Crystal  Space group  Functional  Remark  Result
cubic lanthanum oxide  Ia-3  ML-r²SCAN, averaged at 300 K, over all directions  -  mean hole mass 4.8 mₑ
NiSc2O4  P4122  ML-r²SCAN+U  without LO-TO splitting  highest zone-center phonon 660 cm⁻¹